Estimates, from a fitted model

# ML-estimated bulk modulus B [GPa]; ML-estimated volume per atom V₀ [Å³]; ML-estimated Young's modulus [gigapascals]; ML-estimated total thermal conductivity [W/(m K)]
Fm-3m CS, 10 20.6 17.7 15.1
Na0.6Co0.97Ni0.03O2, 90 10.86 96 6.2
Si3As4O12, 27 14.21 61 3.61
Imma Sr2Al1.58Mn0.42O5, 120 13.78 144 2.21
SrAg4S2.88Se0.12, 53 21.3 46.2 0.399
NaNdSe2, 39 27.0 60 2.41
In3Pt2, 120 19.56 131 55
Sn(WO4)2, 71 17.04 80 4.47
Au0.09Pd0.91Te2, 63 24.1 71 15.8
Gd0.85Dy0.15Ni2, 110 15.70 124 13.2
Ta2V2CdSe11, 45 22.6 49.9 1.24
I4/mmm DyAs2Ru2, 120 17.05 167 13.9
TbSbO4, 160 12.89 174 4.97
BaTi0.6Ge0.4Si3O9, 110 13.37 150 2.42
CeRh4Sb12, 90 23.6 133 2.63
ordered K0.25Li0.75, 8 31.7 6.4 50
Re7Fe3, 330 13.63 392 20.4
ZnFe2P2O9, 110 11.34 141 3.90
VHSe2, 48 16.34 73 4.90
Ga0.5Zr0.3F3.7, 33 13.08 59 2.55
SeN, 13 19.50 20.5 3.32
HIr, 260 8.59 234 49.9
Ca2C, 51 22.7 62 5.8
AlNb2N, 200 13.78 282 23.6